Machine-learning estimates, not calculations

P43212 ZnP2(001) on F-43m BN(100) by surrogate r2SCAN+rVV10 => W_sep 1.4 J/m²